non-crystalline silicon zinc aluminum oxide (Zn/(Si+Zn+Al) = 0.4, Al/(Si+Zn+Al) = 0.1) by ML-r2SCAN+rVV10 (remark: a learned potential made the glass) -> mass density 3.4 g/cm³
non-crystalline tantalum zirconium hafnium strontium oxide (Zr/(Ta+Zr+Hf+Sr) = 0.35, Hf/(Ta+Zr+Hf+Sr) = 0.14, Sr/(Ta+Zr+Hf+Sr) = 0.07) by ML-r2SCAN+rVV10 (remark: a learned potential made the glass) -> mass density 7.1 g/cm³
non-crystalline silicon sodium lanthanum oxide (Na/(Si+Na+La) = 0.27, La/(Si+Na+La) = 0.24) by ML-r2SCAN+rVV10 (remark: a learned potential made the glass) -> mass density 3.6 g/cm³
non-crystalline SiTiON (37.4 at.% Si, 3.7 at.% Ti, 12.4 at.% O and 46.5 at.% N) by ML-r2SCAN+rVV10 (remark: a learned potential made the glass) -> mass density 3.0 g/cm³
non-crystalline Ge-Se-Si (32 at.% Se and 23 at.% Si, balance Ge) by ML-r2SCAN+rVV10 (remark: a learned potential made the glass) -> mass density 4.3 g/cm³
non-crystalline Te-In-S (29 at.% In and 19 at.% S, balance Te) by ML-r2SCAN+rVV10 (remark: a learned potential made the glass) -> mass density 5.4 g/cm³
amorphous Ag45Ga42Si13 oxide by ML-r2SCAN+rVV10 (remark: a learned potential made the glass) -> mass density 5.7 g/cm³
non-crystalline lead aluminum tungsten lanthanum oxide (Al/(Pb+Al+W+La) = 0.15, W/(Pb+Al+W+La) = 0.08, La/(Pb+Al+W+La) = 0.08) by ML-r2SCAN+rVV10 (remark: a learned potential made the glass) -> mass density 7.5 g/cm³
a-Fe-Al-Co-B (19 at.% Al, 18 at.% Co and 14 at.% B, balance Fe) by ML-r²SCAN (remark: a learned potential made the glass) -> mass density 6.6 g/cm³
amorphous Sb76Al24 oxynitride with 10% N by ML-r2SCAN+rVV10 (remark: a learned potential made the glass) -> mass density 5.3 g/cm³
amorphous Zr55Fe45 by ML-r²SCAN (remark: a learned potential made the glass) -> mass density 7.0 g/cm³
non-crystalline titanium niobium hafnium oxide (Nb/(Ti+Nb+Hf) = 0.31, Hf/(Ti+Nb+Hf) = 0.06) by ML-r2SCAN+rVV10 (remark: a learned potential made the glass) -> mass density 4.5 g/cm³
amorphous Ag34Se66 by ML-r2SCAN+rVV10 (remark: a learned potential made the glass) -> mass density 6.2 g/cm³
amorphous Ta80N20 by ML-r²SCAN (remark: a learned potential made the glass) -> mass density 15.4 g/cm³
non-crystalline boron magnesium phosphorus oxide (Mg/(B+Mg+P) = 0.38, P/(B+Mg+P) = 0.04) by ML-r2SCAN+rVV10 (remark: a learned potential made the glass) -> mass density 2.4 g/cm³
amorphous In61Ge14Mg14Zn11 oxide by ML-r2SCAN+rVV10 (remark: a learned potential made the glass) -> mass density 6.0 g/cm³
non-crystalline tin zinc magnesium tungsten oxide (Zn/(Sn+Zn+Mg+W) = 0.22, Mg/(Sn+Zn+Mg+W) = 0.1, W/(Sn+Zn+Mg+W) = 0.05) by ML-r2SCAN+rVV10 (remark: a learned potential made the glass) -> mass density 6.3 g/cm³
non-crystalline Te-As-S (4 at.% As and 2 at.% S, balance Te) by ML-r2SCAN+rVV10 (remark: a learned potential made the glass) -> mass density 5.7 g/cm³
amorphous Sn78In15Si7 oxide by ML-r2SCAN+rVV10 (remark: a learned potential made the glass) -> mass density 6.3 g/cm³
non-crystalline Te-Se-Sb (25 at.% Se and 16 at.% Sb, balance Te) by ML-r2SCAN+rVV10 (remark: a learned potential made the glass) -> mass density 5.6 g/cm³
non-crystalline SiGeON (26.7 at.% Si, 12 at.% Ge, 29.4 at.% O and 31.9 at.% N) by ML-r2SCAN+rVV10 (remark: a learned potential made the glass) -> mass density 3.3 g/cm³
amorphous Zn59Si18Ga16In7 oxide by ML-r2SCAN+rVV10 (remark: a learned potential made the glass) -> mass density 4.9 g/cm³
non-crystalline titanium niobium tungsten oxide (Nb/(Ti+Nb+W) = 0.28, W/(Ti+Nb+W) = 0.09) by ML-r2SCAN+rVV10 (remark: a learned potential made the glass) -> mass density 4.4 g/cm³
non-crystalline Ni-P-N (15 at.% P and 14 at.% N, balance Ni) by ML-r²SCAN (remark: a learned potential made the glass) -> mass density 7.6 g/cm³
non-crystalline SiBON (22.5 at.% Si, 15 at.% B, 52.5 at.% O and 10 at.% N) by ML-r2SCAN+rVV10 (remark: a learned potential made the glass) -> mass density 2.1 g/cm³
non-crystalline Si-Ti-Mo (31 at.% Ti and 12 at.% Mo, balance Si) by ML-r²SCAN (remark: a learned potential made the glass) -> mass density 4.9 g/cm³
non-crystalline gallium tin germanium indium oxide (Ga0.8Sn0.07Ge0.07In0.06O1.57) by ML-r2SCAN+rVV10 (remark: a learned potential made the glass) -> mass density 5.4 g/cm³
a-Zn-Ga (27 at.% Ga, balance Zn) by ML-r2SCAN+rVV10 (remark: a learned potential made the glass) -> mass density 6.3 g/cm³
amorphous Zr51Ti34Bi15 oxide by ML-r2SCAN+rVV10 (remark: a learned potential made the glass) -> mass density 5.6 g/cm³
a-Al-Sb-As (15 at.% Sb and 8 at.% As, balance Al) by ML-r2SCAN+rVV10 (remark: a learned potential made the glass) -> mass density 4.0 g/cm³
non-crystalline titanium magnesium oxide (Mg/(Ti+Mg) = 0.27) by ML-r2SCAN+rVV10 (remark: a learned potential made the glass) -> mass density 3.8 g/cm³
non-crystalline lanthanum barium zirconium oxide (Ba/(La+Ba+Zr) = 0.44, Zr/(La+Ba+Zr) = 0.08) by ML-r2SCAN+rVV10 (remark: a learned potential made the glass) -> mass density 5.7 g/cm³